Machine-learning estimates, not calculations

PtCoO2(11-20) (R-3m) grown on Al(111) (Fm-3m) by ML-predicted r2SCAN+rVV10 => work of separation 3.33 J/m2
Pm-3m MgAu(100) on Pm-3m NbO(100) by ML-predicted r2SCAN+rVV10 => work of separation 2.7 J/m2